Calculated results with some random noise added

At the approximate HSE06 level, Bi on Ge's site next to P on Ge's site in germanium shows a +2/0 thermodynamic level (from VBM) of 0.26 eV.

According to approximate HSE06, a nearest-neighbor pair of an extra, interstitial H atom and a Ta atom occupying a Hf site in HfZrO4 [Pc] (an ordered alloy) has a ε(+2/0) above the valence band maximum of 3.68 eV.

According to approximate HSE06, the O_i defect adjacent to the O interstitial in polar orthorhombic HfO2 [Pca21] (remark: O_i–O_i(-4) may not be converged) has a -2/-4 charge-state transition energy above the VBM of 2.2 eV.

According to approximate HSE06, B substituting for Si immediately neighbouring C at an interstitial site in 4H-SiC has an energy of the +1/0 transition above the valence band top of 1.23 eV.

At the approximate HSE06 level, Y on the Zr sublattice as a nearest neighbour of the O monovacancy in m-ZrO2 (remark: at or just beyond a band edge in HSE06) shows a -1/-2 thermodynamic level (from VBM) of 5.4 eV.

According to approximate HSE06, Zn on Si's site next to interstitial Ni in silicon (remark: at or just beyond a band edge in HSE06) has a ε(-1/-2) referenced to the valence band edge of 1.5 eV.

At the approximate HSE06 level, the 1NN complex of the O-on-N substitution with Ti at a site normally held by Al in wurtzite AlN (remark: at or just beyond a band edge in HSE06) shows a -1/-2 ionization level above the VBM of 4.76 eV.

At the approximate HSE06 level, B on Ga's site next to Be on Ga's site in wurtzite GaN shows a transition level above valence band (0/-1) of 1.02 eV.